Surrogate-model predictions for materials that may not exist

According to ML-r²SCAN+rVV10 with HSE06 band edges, Ni(001)/LaScO3(001) has an n-type barrier height of 2.32 eV.